Within ML-r2SCAN meta-GGA, the (20-21) CoC2 surface (P63/mmc) is found to have an E_vac − E_F of 4.78 eV.
amorphous Sb30Ge70 was studied in ML-r²SCAN+D3 (remark: a learned potential made the glass), where its predicted E_gap (excl. tail states) equals 1.15 eV.